## CaGeAs2 [I-42d]
ML-r2SCAN shifted to the HSE06 gap results
refractive index at 589 nm (along c): 3.7

## Cs2MgSiTe4 [I-42m]
ML-r2SCAN+rVV10 shifted to the HSE06 gap results
refractive index at 589 nm (across c): 2.5

## CuFeVO5 [Cmc21]
ML-r2SCAN+U results
predicted least direct gap: 1.8 eV

## NiRhSn2 [P-3m1]
ML-r2SCAN results
interband ε2 (2 eV): 12

## YHS [P6_3/mmc]
ML-r2SCAN results
electron mass (in the ab plane): 0.4 m_e

## Cs2Rb3KH6 [C2/m]
ML-r2SCAN+rVV10 shifted to the HSE06 gap results
birefringence at long wavelengths: 0.003

## Ga2FeCu2Ru [Ibam]
ML-r2SCAN results
sunlight absorbed by an opaque piece: 41 %

## RbBaRhO3 [C2/m]
ML-r2SCAN shifted to the HSE06 gap results
refractive index at 589 nm (along c): 2.0

## Zr14Ta2NbZn7 [R-3m]
ML-r2SCAN results
Debye temperature: 285 K

## YMg9Pd3 [C2/m]
ML-r2SCAN results
absorption of a small sphere in water (400 to 700 nm): 25 μm²/μm³

## KAu(SO4)2 [C2/m]
ML-r2SCAN with spin–orbit coupling results
conduction spin splitting coefficient α: 0.000 eV Å

## TeSe [P1], Se-site F
ML-r2SCAN+rVV10 with HSE06 band edges results
remark: further charges may be stable
transition level below conduction band (+1/0): 0.5 eV